rutile-type ZnF2(100)–Co(0001) interface
functional: ML-r2SCAN+rVV10
remark: this method failed a lab check
work of separation: 0.80 J/m²

Al2Se2IBr (Cm), (001)-oriented surface
functional: ML-r2SCAN+rVV10
ionization potential: 6.26 eV